ML estimates:

Crystal & Symmetry & Functional & Elastic constant (C44) [GPa] \\
\hline
tetragonal La$_2$Ir$_3$PtSi$_4$ & P-4m2 & ML-r2SCAN meta-GGA & 87.7 \\